compound; theory; remark; Young's modulus [GPa]
amorphous indium-nitrogen-hydrogen (55 at.% In, 10 at.% N and 35 at.% H, mass density 1.639 g cm⁻³); ML-r2SCAN+rVV10; a learned potential made the glass; 38.3
amorphous Si38Mg37B15Al10 oxide; ML-r2SCAN+rVV10; a learned potential made the glass; 86
amorphous Nb50Zr28Ba12Sr10 oxide; ML-r2SCAN+rVV10; a learned potential made the glass; 77
amorphous Ti22.5Zn7.1Si6.1O64.3; ML-r2SCAN+rVV10; a learned potential made the glass; 105